ML estimates for real and hypothetical materials (not first-principles results):

tetragonal La3NS2Se4Ti7 (P4mm) by ML-hybrid DFT (HSE06) → estimated band-gap energy 0.00 eV